Surrogate-model predictions

| formula | case | functional | remark | +3/+2 charge-state transition energy above the VBM [eV] |
|---|---|---|---|---|
| polar orthorhombic HfO2 | first-neighbour pair formed by an extra Fe atom between lattice sites and La on the Hf sublattice | ML-estimated HSE06 | shallow levels aren't counted | 1.19 |